Surrogate-model predictions

- ruthenium aluminide (110) deposited on anti-anatase-type dimolybdenum nitride (100): ML-estimated r²SCAN+rVV10 (remark: this method has passed no lab check, and failed one on pairs that react) work of separation 3.83 J/m²
- Fe3Al2Si4 (010)/nickel (100) stack: ML-estimated r²SCAN+rVV10 work of separation 4.49 J/m²
- Pnma LaInO3(001) on Fd-3m ZnGa2O4(110): ML-estimated r²SCAN+rVV10 work of separation 2.43 J/m²
- beryllium (0001) deposited on Zr-terminated orthorhombic perovskite-type strontium zirconate (010): ML-estimated r²SCAN+rVV10 (remark: this method failed a lab check: a work of adhesion's change between two substrates) work of separation 1.22 J/m²